Estimated by a model fitted to DFT

Formula & Theory & Remark & Work of separation [J/m²] \\
\hline
Fd-3m LaPt2(110) on Fd-3m TiW(110) [bcc (110)] & ML-predicted r²SCAN+rVV10 & - & 3.8 \\
LaCuO$_3$ (01$\bar{1}$2) on Hf$_3$Te$_2$ (001) & ML-predicted r²SCAN+rVV10 & - & 0.8 \\
Bi$_2$Te$_3$ (0001) on NaF (100) & ML-predicted r²SCAN+rVV10 & - & 0.2 \\
InP (100) on MgSe (100) & ML-predicted r²SCAN+rVV10 & - & 0.5 \\
As$_2$Te$_3$ (100) on NdOCl (001) & ML-predicted r²SCAN+rVV10 & - & 0.2 \\
Ta$_2$C (10$\bar{1}$0) on AlB2-type YSi$_2$ (11$\bar{2}$0) & ML-predicted r²SCAN+rVV10 & - & 3.7 \\
LuRh$_2$ (100) on PrCd (100) & ML-predicted r²SCAN+rVV10 & - & 3.7 \\
ZrMo$_2$O$_8$ (001) on InN (11$\bar{2}$0) & ML-predicted r²SCAN+rVV10 & - & 0.9 \\
NbP (103) on bcc W (111) & ML-predicted r²SCAN+rVV10 & - & 3.6 \\
HfTe$_2$ (0001) on MgV$_2$O$_6$ (10$\bar{1}$) & ML-predicted r²SCAN+rVV10 & this method failed a lab check: work of separation & 0.3 \\
GeS (100) on NbBO$_4$ (110) & ML-predicted r²SCAN+rVV10 & - & 0.3 \\
Pnma Pt2Ge3(201) on Fm-3m CaO(100) & ML-predicted r²SCAN+rVV10 & this method failed a lab check: work of separation & 1 \\
P63/mmc AuSn(10-11) on Fm-3m SrCl2(110) & ML-predicted r²SCAN+rVV10 & this method failed a lab check: work of separation & 0.5 \\
Fm-3m Ni(111) on P-3m1 Ag2BaS2(10-11) & ML-predicted r²SCAN+rVV10 & this method failed a lab check: work of separation & 1.4 \\
Fm-3m Ir(111) on P63/mmc Pt2Si3(10-10) & ML-predicted r²SCAN+rVV10 & - & 3.6 \\
Al$_3$Sc (111) on LaInO$_3$ (100) (orthorhombic perovskite type) & ML-predicted r²SCAN+rVV10 & this method failed a lab check: a work of adhesion's change between two substrates & 2 \\